Rh$_{2}$Bi [P312], (0001)-oriented surface | ML-r2SCAN | vacuum work function: 4.2 eV
Hf$_{4}$WC$_{4}$N [I4/m], (310)-oriented surface | ML-r2SCAN | vacuum work function: 3.3 eV
SrAuAl [Pnma], (001)-oriented surface | ML-r2SCAN | vacuum work function: 2.6 eV
(313) YMn4Fe8 surface [Fmm2] | ML-r2SCAN | vacuum work function: 3.8 eV